Machine-learning estimates, not calculations

hexagonal close-packed Os (0001)/cubic LaPb3 (110) stack by estimated r²SCAN+rVV10 -> ideal work of separation 2.6 J m-2
R-3m RbDyS2(10-11) on Pnma SrCaSi(101) by estimated r²SCAN+rVV10 -> ideal work of separation 1 J m-2
orthorhombic Mo2C (101)/cubic LaH2 (111) stack by estimated r²SCAN+rVV10 -> ideal work of separation 2.6 J m-2
P42/mnm IrO2(110) on Pnma TiB(001) by estimated r²SCAN+rVV10 -> ideal work of separation 6.5 J m-2
La (111)/OsB2 (210) (ruthenium diboride structure) by estimated r²SCAN+rVV10 (remark: this method has passed no lab check, and failed one on pairs that react) -> ideal work of separation 3.2 J m-2
Cmcm SrSn(111) on R-3m PdCoO2(01-12) by estimated r²SCAN+rVV10 -> ideal work of separation 1.8 J m-2
hexagonal LaCu2 (10-11)/rhombohedral BiFeO3 (11-20) stack by estimated r²SCAN+rVV10 (remark: this method failed a lab check: work of separation) -> ideal work of separation 2.6 J m-2
hexagonal Ti (10-10)/tetragonal ZrSiS (001) stack by estimated r²SCAN+rVV10 -> ideal work of separation 2.7 J m-2
R-3m SrCN2(11-20) on Cmc21 SrBi2Ta2O9(110) by estimated r²SCAN+rVV10 -> ideal work of separation 1.1 J m-2
orthorhombic FeAl6 (001)/rhombohedral KLaO2 (0001) stack by estimated r²SCAN+rVV10 (remark: this method failed a lab check: work of separation) -> ideal work of separation 0.4 J m-2
orthorhombic CaZrO3 (010)/α-CaF2 (110) stack by estimated r²SCAN+rVV10 -> ideal work of separation 1.2 J m-2
Na (110)/MoN (10−10) (δ-MoN structure) by estimated r²SCAN+rVV10 (remark: this method has passed no lab check, and failed one on pairs that react) -> ideal work of separation 1.4 J m-2
Li (110)/HfO2 (001) (baddeleyite structure) by estimated r²SCAN+rVV10 (remark: this method failed a lab check: a work of adhesion's change between two substrates) -> ideal work of separation 1.5 J m-2
cubic TiC (100)/cubic FeNi3 (100) stack by estimated r²SCAN+rVV10 -> ideal work of separation 3.8 J m-2
β-Ta2N (11-2-1)/rhombohedral LaAlO3 (0001) stack by estimated r²SCAN+rVV10 (remark: this method failed a lab check: work of separation) -> ideal work of separation 1.4 J m-2
rutile-type IrO2 (110)/cubic Rb2TeCl6 (100) stack by estimated r²SCAN+rVV10 (remark: this method failed a lab check: work of separation) -> ideal work of separation 0.6 J m-2
full-Heusler Co2FeAl (110)/cubic FeNi3 (110) stack by estimated r²SCAN+rVV10 -> ideal work of separation 4.2 J m-2
orthorhombic Ca2Sn (100)/zircon-type TaBO4 (110) stack by estimated r²SCAN+rVV10 -> ideal work of separation 1.1 J m-2
tetragonal Sn (110)/rhombohedral KLaTe2 (11-20) stack by estimated r²SCAN+rVV10 (remark: this method failed a lab check: work of separation) -> ideal work of separation 0.7 J m-2
face-centered cubic Al (100)/antifluorite Rh2P (111) stack by estimated r²SCAN+rVV10 -> ideal work of separation 3.1 J m-2
hexagonal YCu5 (10-10)/orthorhombic AlGaN2 (100) [wurtzite (11-20)] stack by estimated r²SCAN+rVV10 (remark: this method failed a lab check: work of separation) -> ideal work of separation 2.3 J m-2
CuPd (110)/Ta2C (0001) (anti-CdI2 structure) by estimated r²SCAN+rVV10 (remark: this method has passed no lab check, and failed one on pairs that react) -> ideal work of separation 4.9 J m-2
D03-ordered Fe3Al (111)/cubic BeS (100) stack by estimated r²SCAN+rVV10 (remark: this method failed a lab check: work of separation) -> ideal work of separation 1.9 J m-2
cubic LaPd3 (111)/orthorhombic TiGe2 (001) stack by estimated r²SCAN+rVV10 -> ideal work of separation 2.4 J m-2